Ba5Mg3O12F in P63/m, hexagonal by ML-r2SCAN+U -> longitudinal sound speed 4.99 km/s
YZrW2 in Imma, orthorhombic by ML-r²SCAN -> longitudinal sound speed 4.33 km/s